Machine-learning estimates (not simulated directly)

- Ca2TaNb2Mo2O9 in P-1: ML-r²SCAN+rVV10 shear modulus 72 GPa
- As2Ca2Mn2O9 in P2/c, monoclinic: ML-r²SCAN high-frequency relative permittivity 3.32
- melt-quenched amorphous Ge0.41Si0.1Te0.13Se0.36: an ML model of a learned potential mass density (ρ) 4.49 g/cc
- Y5Pt2Au2 in Cmce, (100) surface: ML-r²SCAN vacuum work function 3.63 eV